Surrogate-model predictions

According to estimated HSE06, a defect pair of chlorine on the carbon site and a nitrogen interstitial (Cl_C–N_i) in 4H-SiC [P6_3mc, No. 186] (remark: shallow levels aren't counted) has a (-/2-) defect level above the top of the valence band of 3.13 eV.